At the ML-DFT-r2SCAN level, Pd9Ba3SbP2 in P-3m1, No. 164 shows an rms Fermi velocity ⟨v_F²⟩^(1/2) of 3.23 ×10⁵ m/s. According to ML-DFT-r2SCAN, IrPd3Ge2 (iridium palladium germanide) in Ibam, No. 72 has an rms Fermi velocity ⟨v_F²⟩^(1/2) of 5.05 ×10⁵ m/s. According to ML-r2SCAN+rVV10, the Sc-Nb-Ir-Pd compound Sc3NbIrPd in Pmn21, No. 31 has an rms Fermi velocity ⟨v_F²⟩^(1/2) of 2.70 ×10⁵ m/s. At the ML-DFT-r2SCAN level, Sb3Au4Ge2Sn2 in Immm shows an rms Fermi velocity ⟨v_F²⟩^(1/2) of 7.9 ×10⁵ m/s.